Estimates for ideal, clean interfaces

[ML-estimated r²SCAN+rVV10] I4/m Hf5Te4(110) on Cmcm ScGe(010): work of separation (WoS) = 1.3 J m-2
[ML-estimated r²SCAN+rVV10] R-3m MgAl2Se4(0001) on top of F-43m BeTe(111)B: work of separation (WoS) = 0.2 J m-2
[ML-estimated r²SCAN+rVV10] Pm-3m NiAl(110) on top of I41/amd Sn(100): work of separation (WoS) = 1.6 J m-2
[ML-estimated r²SCAN+rVV10] P63/mmc AlTi4N3(0001) on R-3m SrCN2(01-12) (remark: this method failed a lab check: work of separation): work of separation (WoS) = 1.3 J m-2
[ML-estimated r²SCAN+rVV10] I4/mmm NbPd3(001) on top of Pm-3m NdCd(110): work of separation (WoS) = 3.1 J m-2
[ML-estimated r²SCAN+rVV10] Ce(001)/B-terminated NbB2(0001) (remark: this method has passed no lab check, and failed one on pairs that react): interfacial cleavage energy = 4.5 J m-2
[ML-estimated r²SCAN+rVV10] F-43m GaAs(111)B on top of P-3m1 Ge2As2Te5(0001): work of separation (WoS) = 0.6 J m-2
[ML-estimated r²SCAN+rVV10] P6/mmm ThNi2(10-11) on top of Pm-3m Sr3BiN(100) (remark: this method failed a lab check: work of separation): work of separation (WoS) = 1.4 J m-2
[ML-estimated r²SCAN+rVV10] Fm-3m HfC(100) on top of I4/mmm Ba2ZrO4(001) (remark: this method failed a lab check: work of separation): work of separation (WoS) = 0.6 J m-2
[ML-estimated r²SCAN+rVV10] P6/mmm TaB2(0001) on top of Fm-3m SnTe(111) (remark: this method failed a lab check: work of separation): work of separation (WoS) = 2.5 J m-2
[ML-estimated r²SCAN+rVV10] Pm-3m FeCo(110) on top of I-42m Cu2ZnSiTe4(110) (remark: this method failed a lab check: work of separation): work of separation (WoS) = 1.8 J m-2
[ML-estimated r²SCAN+rVV10] R-3c Ga2O3(01-12) on top of C2/c BiVO4(010): work of separation (WoS) = 1.8 J m-2
[ML-estimated r²SCAN+rVV10] Pm-3m BaZrO3(110) on top of Fd-3m Mg2GeO4(110): work of separation (WoS) = 3.2 J m-2
[ML-estimated r²SCAN+rVV10] Fm-3m Ca(100) on top of I41md TaAs(103): work of separation (WoS) = 1.8 J m-2
[ML-estimated r²SCAN+rVV10] K(110) on Zr-ended ZrB2(0001) (aluminium diboride structure) (remark: this method has passed no lab check, and failed one on pairs that react): interfacial cleavage energy = 1.3 J m-2
[ML-estimated r²SCAN+rVV10] P21/c Pt5Se4(001) on top of I4/mmm NbPd3(001): work of separation (WoS) = 2.7 J m-2
[ML-estimated r²SCAN+rVV10] P-6m2 LiPd(10-11) on R3m Sb2TeSe2(0001) (remark: this method failed a lab check: work of separation): work of separation (WoS) = 1.3 J m-2
[ML-estimated r²SCAN+rVV10] Pm-3m ZrRu(100) on top of I4/mcm TiSb2(112): work of separation (WoS) = 3.5 J m-2
[ML-estimated r²SCAN+rVV10] Pm-3m SrHg(110) on top of R-3m PtTe(0001): work of separation (WoS) = 1.3 J m-2
[ML-estimated r²SCAN+rVV10] Pm-3m TiIr3(110) on top of Pnma SnS(100) (remark: this method failed a lab check: work of separation): work of separation (WoS) = 2.7 J m-2
[ML-estimated r²SCAN+rVV10] Pmmn Cu3Sn(100) on top of Pca21 Bi2MoO6(120) (remark: this method failed a lab check: work of separation): work of separation (WoS) = 0.9 J m-2
[ML-estimated r²SCAN+rVV10] Pm-3m Pd3Sn(111) on top of Pm-3m CsCl(110) (remark: this method failed a lab check: work of separation): work of separation (WoS) = 0.5 J m-2
[ML-estimated r²SCAN+rVV10] Fd-3m Ti2C(100) on Pm-3m LaCd(100): work of separation (WoS) = 2 J m-2
[ML-estimated r²SCAN+rVV10] Mo(110) on WSi2(001) (molybdenum disilicide structure) (remark: this method has passed no lab check, and failed one on pairs that react): interfacial cleavage energy = 4.7 J m-2
[ML-estimated r²SCAN+rVV10] I4/mmm In(101) on top of P-3m1 BaMg2Bi2(10-11) (remark: this method failed a lab check: work of separation): work of separation (WoS) = 0.7 J m-2
[ML-estimated r²SCAN+rVV10] Pm-3m NiAl(110) on top of P63/mmc CrSb(0001): work of separation (WoS) = 2.2 J m-2
[ML-estimated r²SCAN+rVV10] Pm-3m PrB6(111) on top of I4/m Ba2CaWO6(101) (remark: this method failed a lab check: work of separation): work of separation (WoS) = 1.2 J m-2
[ML-estimated r²SCAN+rVV10] Pm-3m NdCd(110) on top of Pm-3m LuMg(110): work of separation (WoS) = 2.2 J m-2
[ML-estimated r²SCAN+rVV10] P21/c MoO2(010) on top of R-3 CaPtF6(01-12) (remark: this method failed a lab check: work of separation): work of separation (WoS) = 0.9 J m-2
[ML-estimated r²SCAN+rVV10] Fm-3m HoN(100) on I-42d SiO2(001): work of separation (WoS) = 2.9 J m-2
[ML-estimated r²SCAN+rVV10] Im-3m Na(100) on top of Fd-3m LaMg2(110): work of separation (WoS) = 0.9 J m-2
[ML-estimated r²SCAN+rVV10] Fm-3m K2Se(110) on top of C2/c Y2MoO6(010): work of separation (WoS) = 0.7 J m-2